# Values estimated by a neural network for known or invented materials (not simulated directly)

ML-r2SCAN+U predicts that Ba4Ag2O7 (space group Cmce) (temp. 300 K) has a lattice thermal conductivity κ_pure of isotopically pure material of 2.2 W m-1 K-1.